BaSrCa₁₂Ge₇ (P1̄, triclinic); ML-r²SCAN; elastic stiffness C12 20 GPa
SrPdPt (Imma, orthorhombic); ML-r²SCAN; estimated SOC-corrected band gap 0.00 eV
Ca₃Nb₂O₈ (R3̄m, rhombohedral), substitutional Li on the Ca site; ML-r2SCAN with HSE06 band edges (remark: further charges may be stable); (0/-) charge transition level below the CBM 4.81 eV
Mg₅MnSb₄ (P3m1, trigonal); ML-r2SCAN+rVV10 and r2SCAN; Fröhlich coupling constant α for electrons 0.59
BaTbBi (P6̄2m, hexagonal); ML-r2SCAN+rVV10; elastic stiffness C12 25 GPa
discandium trisulfide (P1̄, triclinic), substitutional P on the S site, at the allowed chemical potentials that minimize its formation energy; ML-r2SCAN with HSE06 band edges (remark: further charges may be stable); E_f(q = -1, E_F = E_VBM) 2.41 eV
Sc₂O₂S(0001) on YAlO₃(110); ML-r2SCAN+rVV10; potential step due to the interface dipole 0.33 eV
TiFeGe₄ (Cmmm, orthorhombic); ML-r²SCAN; Fermi-surface rms average of v_F 3.99 ×10⁵ m/s